Output of a DFT surrogate for materials that may not exist (not calculations):

compound, space group, system, functional, remark, result
orthorhombic In₄IBr₃, Cmmm, -, ML-r2SCAN+rVV10, -, effective hole mass 0.273 mₑ
tetragonal CuGa₃As₂Se₂, P4̄m2, "O substitutional on As, growth conditions giving the lowest defect formation energy", ML-r2SCAN with HSE06 band edges, further charges may be stable, energy of defect formation with the Fermi level at the gap centre 2.37 eV
orthorhombic YMo₂Ga₅, Immm, -, "ML-r2SCAN, quasi-harmonic to first order", -, average linear CTE at 300 K (r2SCAN) 10.9 ×10⁻⁶ K⁻¹
Sc2MoTa2, P4/mbm, -, "ML-r2SCAN, quasi-harmonic to first order", -, average linear CTE at 300 K (r2SCAN) 7.5 ×10⁻⁶ K⁻¹
hexagonal Cs₃KHf₂O₆, P6₃/mcm, -, ML-r2SCAN, -, electronic part of the relative permittivity (ε_el) 3.69
YSiCd2, Cmcm, (170) surface, ML-r2SCAN, -, γ_surf 0.94 J/m²
orthorhombic YGe₂ (130) surface, Cmmm, -, ML-RPBE, -, OH adsorption energy (RPBE) -1.11 eV
trigonal Zn₃MoO₆, P31m, Mo monovacancy, ML-r2SCAN with HSE06 band edges, further charges may be stable, transition level ε(0/-) measured from the VBM 1.92 eV
LaZn on β-Ga2O3(001), -, -, ML-r2SCAN with HSE06 band edges, this method failed a lab check, n-type barrier height -0.10 eV
monoclinic GdBiO₃, C2/c, -, ML-r2SCAN, -, shear modulus G 31.7 GPa
orthorhombic Ba₃Y₂Ga₈Hg₄Pd₂ (010) surface, Cmcm, -, ML-r2SCAN, -, γ_surf 0.51 J/m²
monoclinic NNbO₄, C2/m, -, ML-r2SCAN+U, -, electron band mass 1.53 mₑ
"Si/Si₁₋ₓGeₓ (x = 0.84375) interface, (001) orientation, at the in-plane lattice constant of Si₀.₅Ge₀.₅", -, -, ML-HSE06 + spin-orbit coupling, this method failed a lab check, band offset VBM(Si) − VBM(Si₀.₁₅₆₂₅Ge₀.₈₄₃₇₅) -0.63 eV
cubic antiperovskite Sr₃BiN, -, O substitutional on N, ML-DD-RSH-CAM, further charges may be stable, transition level ε(+/0) measured from the VBM 0.97 eV
monoclinic CsAl₅Cd₁₃Pd₂, Pm, -, ML-r2SCAN, -, shear modulus G 21.9 GPa
cubic Cs₂OsBr₆, F4̄3m, -, ML-r2SCAN and r2SCAN+rVV10, -, static relative permittivity 5.80
monoclinic Bi₃SeS₂ (201̄) surface, C2/m, -, ML-r2SCAN+rVV10, -, γ_surf 0.28 J/m²
Ti4Ru2O, Fd-3m, "O migration by the interstitial mechanism, path: the easiest", ML-r2SCAN on a learned potential's paths, -, migration energy ΔE_m 1.82 eV
monoclinic BaCu₂Ni₄Hg₃, P2/c, -, ML-r2SCAN, -, estimated VBM–CBM gap 0.00 eV
monolayer GeSe on RhTe2, -, -, ML-r2SCAN+rVV10 with HSE06 band edges, this method failed a lab check, n-type barrier height 1.54 eV
tetragonal BeAl₂C₂, I4̄, Pt substitutional on C, "an ML model of the study of a defect (r2SCAN, against HSE06's band edges)", further charges may be stable, "defect formation energy for a midgap Fermi level, minimized over the allowed atomic chemical potentials 3.68 eV"
orthorhombic K₃Al₄AgTe₆O₂, Fmm2, -, ML-r2SCAN, -, estimated VBM–CBM gap 2.25 eV
monoclinic Na₂TiTe₃O₁₂ (101̄) surface, C2/m, from the bulk band edges, ML-HSE06, -, E_vac − E_VBM 8.29 eV
Ta2MnB3W4, C2/m, "neutral Mn vacancy, Mn-rich", ML-r2SCAN, -, formation enthalpy 2.08 eV
YAu5Al2, Immm, (100) surface, an ML model of the study of adsorption in HSE06 (starting from r2SCAN's structures), -, C adsorption energy (HSE06) 3.28 eV
orthorhombic YTh₃Fe₄Co₂₄N₃, Cmmm, -, ML-r2SCAN, -, formation enthalpy -0.20 eV/atom
rhombohedral FeRh₄Si₂, R3̄m, -, ML-PBEsol, -, room-temperature resistivity 8.9 μΩ-cm
tetragonal ScGaGe₄ (001) surface, P4̄2m, -, ML-r2SCAN, -, E_ads of H₂O (r2SCAN) -0.57 eV
Y5Zn4In, P4/mmm, -, ML-r2SCAN, -, shear modulus G 37.5 GPa
orthorhombic B₂GeO₅ (101) surface, P2₁2₁2₁, -, ML-r2SCAN, -, E_vac − E_VBM 7.93 eV
P-3m1 MgBr2(0001) on Cmce Ba2PdF6(111), -, -, ML-r2SCAN+rVV10 with HSE06 band edges, -, band offset VBM(MgBr₂) − VBM(Ba₂PdF₆) -1.42 eV
melt-quenched amorphous Ge₃₅Se₅₄Si₁₁, -, -, ML-r2SCAN+D3, a learned potential made the glass, ΔE_form -0.20 eV/atom